* niobium tantalum yttrium oxide glass (Nb$_{0.45}$Ta$_{0.38}$Y$_{0.17}$O$_{2.33}$): ML-r2SCAN+rVV10 (remark: a learned potential made the glass) density ρ 5.8 g/cm³
* K$_{2}$NiF$_{5}$ in P4/mmm, #123: ML-r2SCAN+U hole eff. mass 2.6 m_e
* Ba10Mg9AgO3 in P4/nmm: ML-r2SCAN shear modulus G 14 GPa
* NiZr in contact with a-HfO$_{2}$: ML-r2SCAN (remark: a learned potential made the glass; this method failed a lab check) EWF 3.6 eV
* Mg$_{4}$TeSe$_{2}$S in R3m, #160: ML-r2SCAN, without spin-orbit coupling, over all directions conduction-band effective mass 0.25 m_e
* SnNb$_{3}$Os$_{4}$(112) in I4/mmm, #139: ML-r2SCAN γ$_{surf}$ 2.1 J/m^2
* glassy Ni-B-Co (18 at.% B and 16 at.% Co, balance Ni): ML-r2SCAN (remark: a learned potential made the glass; the modulus is about 15% above a fully relaxed glass's) modulus of elasticity in tension 137 GPa
* SrNiRu in Imma, #74: ML-PBEsol formation energy per atom 0.1 eV atom⁻¹
* BiZn$_{2}$O$_{3}$(OH)$_{3}$ in P$\bar{1}$, #2: ML-r2SCAN+rVV10 predicted band gap 2.0 eV
* Sb$_{2}$Te$_{3}$ monolayer/Pb(110): ML-r2SCAN+rVV10 with HSE06 band edges (remark: this method failed a lab check) electron Schottky barrier -0.3 eV
* ordered Ba$_{0.25}$Ca$_{0.75}$O in Pm, #6: ML-r2SCAN, quasi-harmonic to first order mean linear thermal expansion coefficient at 300 K from r2SCAN 13 ppm/°C
* Sr$_{3}$Cd$_{5}$SnPd(11$\bar{2}$0) in P$\bar{6}$m2, #187: ML-BEEF-vdW, on RPBE's structures E$_{ads}$(O) from BEEF-vdW -1.2 eV
* SrS$_{2}$ (strontium disulfide) in Pa$\bar{3}$, #205: ML-r2SCAN+rVV10 bulk modulus K 42 GPa
* MgAlZn2P3 in Cm, (011) surface, from the bulk band edges: ML-HSE06 E$_{vac}$ − E$_{VBM}$ 5.1 eV
* crystalline IrTa in contact with a-Al$_{2}$O$_{3}$: ML-r2SCAN (remark: a learned potential made the glass) work of adhesion W$_{ad}$ for rigid separation 3.3 J/m^2
* solid solution of carbon in nickel at a temperature of 550 K: ML-r2SCAN Gibbs free energy of grain boundary segregation -0.8 eV
* Fm-3m TiN(100) on F-43m GaAs(100): ML-r2SCAN+rVV10 (remark: this method failed a lab check) interface separation energy 1.1 J/m^2
* Cu$_{2}$NiTiO$_{4}$ in C2/m, #12: ML-HSE06 electronic dielectric constant 5.9
* Fm-3m NaF(100) on Pnma MoO3(100): ML-r2SCAN+rVV10 with HSE06 band edges E$_{v}$(NaF) - E$_{v}$(MoO$_{3}$) 1.1 eV
* Al0.875Ga0.125P0.75Sb0.25/ZnS0.25Se0.75 on Si0.75Ge0.25(110): ML-HSE06 with spin–orbit coupling (remark: this method failed a lab check) E$_{v}$(Al$_{0.875}$Ga$_{0.125}$P$_{0.75}$Sb$_{0.25}$) - E$_{v}$(ZnS$_{0.25}$Se$_{0.75}$) 0.9 eV
* La$_{3}$AlCrS$_{7}$ in P2$_{1}$, #4: ML-r2SCAN and PBEsol+U electronic dielectric constant 7.3
* S-As-Ga glass (14 at.% As and 9 at.% Ga, balance S): an ML model of a learned potential density ρ 2.6 g/cm³
* Ca4Zn3Ge in Pmm2, (001) surface: ML-r2SCAN *HCOO adsorption energy ΔE from r2SCAN -3.5 eV
* Au$_{2}$InSb$_{3}$ in R$\bar{3}$, #148: ML-r2SCAN+rVV10 plasma energy ħω_p 4.4 eV